{"formula": "Sn4Ti4Te3Se9", "sg": "P1, No. 1", "xc": "ML-r2SCAN + spin-orbit coupling", "valence-band spin-splitting coefficient α [eV Å]": 0.340}
{"formula": "NaK2TcO4", "sg": "I-42m", "xc": "ML-r2SCAN + spin-orbit coupling", "valence-band spin-splitting coefficient α [eV Å]": 0.058}
{"formula": "CaBa2O3", "sg": "Immm, No. 71", "xc": "ML-r2SCAN + spin-orbit coupling", "valence-band spin-splitting coefficient α [eV Å]": 0.000}
{"formula": "Cd3Zn2RaAs4", "sg": "P21/c, No. 14", "xc": "ML-r2SCAN + spin-orbit coupling", "valence-band spin-splitting coefficient α [eV Å]": 0.000}
{"formula": "AlRbH4", "sg": "I41/a, No. 88", "xc": "ML-r2SCAN + spin-orbit coupling", "valence-band spin-splitting coefficient α [eV Å]": 0.000}
{"formula": "PbRbSeCl", "sg": "P4/nmm, No. 129", "xc": "ML-r2SCAN + spin-orbit coupling", "valence-band spin-splitting coefficient α [eV Å]": 0.000}
{"formula": "MgAcGeF", "sg": "R-3m, No. 166", "xc": "ML-r2SCAN + spin-orbit coupling", "valence-band spin-splitting coefficient α [eV Å]": 0.000}
{"formula": "Ba3Tl2Br8", "sg": "C2/m, No. 12", "xc": "ML-r2SCAN + spin-orbit coupling", "valence-band spin-splitting coefficient α [eV Å]": 0.000}